Estimates, from a fitted model

Columns: ML-estimated volume per atom [Å³]; ML-estimated thermal conductivity κ [W m⁻¹ K⁻¹]; ML-estimated highest phonon frequency [cm⁻¹]
Nd0.2Pr0.8NiC2, 13.29, 11.8, 1100
Na1 Ru2 Sb2, 20.5, 9.6, 280
B1 Pt4 Yb1, 15.42, 21.7, 500
Ba4 Ir3 La1 O12 (C2/m, monoclinic), 15.01, 1.58, 710
GdAl3, 19.83, 25.6, 320
AgDySe2, 24.8, 0.87, 190
Cl7 Dy2 Sb1 Te4, 30.5, 0.66, 290
Ca2 F7 Sc1, 12.85, 3.32, 510
F4 Na1 Ni1 Rb1, 14.32, 2.28, 500
Br7 Re3 S7, 25.8, 2.08, 510
KRb3Zr4Al4O16, 15.21, 2.25, 890
B1 K1 Ni1 Se3, 23.1, 1.75, 730
PrNiPd3, 16.75, 32.0, 240
Ba1 Be2 Fe2 O6, 11.72, 4.35, 940
Fe$_{0.25}$Zr$_{0.98}$Ti$_{0.02}$S$_{2}$, 20.2, 1.46, 370
Al2 O7 P2 Rb2, 16.12, 1.98, 1100
Cu5 Ge4 Li2 O14, 11.28, 4.34, 890
B6 Cs3 O12 Rh1, 14.37, 2.35, 1400
Ho1 K1 Na1 O5 Sb1, 14.54, 2.14, 760
NiMn2, 12.71, 25.3, 280
Dy2 S2 Se1, 25.0, 3.07, 290
La4HoCr3O12, 12.55, 2.98, 720
In1 K1 S4 Si1, 25.9, 1.24, 550
Cs5 Cu1 H7 O8 P2 Zn2, 17.47, 0.92, 2300
SbH$_{8}$C$_{3}$I$_{2}$N, 15.70, 1.49, 3100
C11 Cl8, 17.55, 3.20, 1600
Co1 K3 S9 Te1 (Cmce, orthorhombic), 25.6, 0.98, 460
Na3 Nd1 Sb2, 28.1, 1.59, 190
C2 Cd1 Cl2 F7 O2 V1 (P2$_{1}$2$_{1}$2$_{1}$, orthorhombic), 15.77, 1.17, 1500
Ag1 Co2 Se3, 18.25, 2.39, 250
Hg3 N20 Rb6 S12 Zr6, 21.0, 1.27, 1400
Cr4 F1, 12.11, 8.9, 350